Surrogate-model predictions

| crystal | symmetry | case | functional | result |
|---|---|---|---|---|
| 4H-silicon carbide | P63mc | H atom occupying a C lattice site paired with a Mg atom occupying a Si lattice site | ML-estimated HSE06 | binding energy of the complex for H_C⁰ + Mg_Si²⁻ -> (H_C-Mg_Si)²⁻ (energy cost of separating the pair) 1.26 eV |
| ferroelectric orthorhombic hafnia | - | La atom occupying a Hf lattice site paired with a N interstitial defect | surrogate HSE06 | binding energy of the complex for neutral defects (energy cost of separating the pair) 2.33 eV |